## cubic CaF8Rb6 in Fm-3m
ML-r2SCAN meta-GGA results
remark: without LO-TO splitting
highest Γ-point phonon frequency: 361 cm^-1

## CsCuCdS2 in Cmme
ML-r2SCAN+rVV10 results
remark: without LO-TO splitting
highest Γ-point phonon frequency: 364 cm^-1

## orthorhombic BaH3Rb3S13Tb2 in Pnma
ML-r2SCAN+rVV10 results
remark: without LO-TO splitting
highest Γ-point phonon frequency: 2137 cm^-1

## SnSi2N4 in Fd-3m
ML-r2SCAN meta-GGA results
remark: without LO-TO splitting
highest Γ-point phonon frequency: 888 cm^-1

## tetragonal YOF (yttrium oxyfluoride) in P4/nmm
ML-r2SCAN meta-GGA results
remark: without LO-TO splitting
highest Γ-point phonon frequency: 546 cm^-1

## Cr2Ti3SiO11 in P-1
ML-r2SCAN+U results
remark: without LO-TO splitting
highest Γ-point phonon frequency: 897 cm^-1

## rhombohedral CoF6Zn2 in R3
ML-r2SCAN+U results
remark: without LO-TO splitting
highest Γ-point phonon frequency: 506 cm^-1

## LaCoIn in P-62m
ML-r2SCAN meta-GGA results
remark: without LO-TO splitting
highest Γ-point phonon frequency: 180 cm^-1